ML-r²SCAN gives a-SiO2/(V,Yb)O_x/a-HfO2 (V:Yb = 50:50 in the interlayer) (remark: a learned potential made the glass; this method failed a lab check; the HfO2 is largely crystalline) a gate threshold voltage shift of -0.117 V.
an ML model of a dielectric-dependent hybrid + spin-orbit coupling predicts that a PbSn0.5Zr0.5O3/BaTiO3 heterostructure, strained to LaLuO3 (001) (remark: this method failed a lab check) has a CBO (BaTiO3 relative to PbZr0.5Sn0.5O3) of -0.71 eV.
an ML model of a dielectric-dependent hybrid + spin-orbit coupling predicts that a β-Al0.25In0.25Ga1.5O3/β-Ga0.75Al1.25O3 heterostructure, strained to β-Al0.75In0.25GaO3 (001) (remark: this method failed a lab check) has a VBO (β-Al0.25In0.25Ga1.5O3 relative to β-Al1.25Ga0.75O3) of 0.21 eV.
ML-r²SCAN predicts that ScSb3O6(AsO4)2 in No. 166 has a r2SCAN electronic dielectric constant of 3.39.
ML-r2SCAN+rVV10 with HSE06 band edges predicts that the V_Se defect in KTl2TaSe4 in No. 121 (in the growth limit that most favours this defect) (remark: further charges may be stable) has a defect formation energy at mid-gap of 2.27 eV.
ML-r²SCAN gives the (1 0 -2) face of PrSb3S9 in No. 11 (remark: 4f levels left out) a VBM depth below vacuum of 5.70 eV.
ML-r2SCAN with HSE06 band edges gives the H_i defect in YIrF6 in No. 148 (in the growth limit that most favours this defect) (remark: further charges may be stable) a defect formation energy at mid-gap of 2.06 eV.
ML-r2SCAN+rVV10 gives Ga0.45Se0.55 glass (remark: a learned potential made the glass) an elastic modulus of 43.0 GPa.